Estimated by a model fitted to DFT

When P63/mmc SrCuAs(10-12) on P-3m1 Ge2Sb2Te5(0001) is calculated with ML-r2SCAN+rVV10, the work of separation per unit area is 0.67 J/m^2. We ran ML-r2SCAN+rVV10 on the Ga(111)/MgAu(100) interface and found that its work of separation per unit area is 1.82 J/m^2. We ran ML-r2SCAN+rVV10 on P6/mmm TaB2(0001) on P42/mnm TiO2(101) (remark: this method failed a lab check: work of separation) and found that its work of separation per unit area is 3.18 J/m^2. We ran ML-r2SCAN+rVV10 on the CaZnF4(112)/CaAgAs(10-10) interface and found that its work of separation per unit area is 1.06 J/m^2. When the AgGaS2(101)/AlSb(110) interface is calculated with ML-r2SCAN+rVV10, the work of separation per unit area is 0.89 J/m^2. We ran ML-r2SCAN+rVV10 on the Cr3Si(111)/hexagonal MoTe2(0001) interface (remark: this method failed a lab check: work of separation) and found that its work of separation per unit area is 1.72 J/m^2. When P42/mnm Ti2N(111) on R-3c Ti2O3(11-20) is calculated with ML-r2SCAN+rVV10, the work of separation per unit area is 2.74 J/m^2. We ran ML-r2SCAN+rVV10 on the Mo(100)/ScB2(0001) interface and found that its work of separation per unit area is 5.95 J/m^2.